Estimated by a model fitted to DFT

ML-estimated r2SCAN run on SiC (space group P63mc), Sn migration by the vacancy mechanism, 4H, on Si's site, paired with a vacancy of Si, charge -1 finished: long-range migration barrier = 3.57 eV